compound; symmetry; method; estimated volume deformation potential of the minimum direct band gap [eV]
Na7Ta(SO4)6; R-3; ML-r2SCAN meta-GGA; -0.4
HSbO3; Fd-3m, no. 227; ML-r2SCAN meta-GGA; -8.7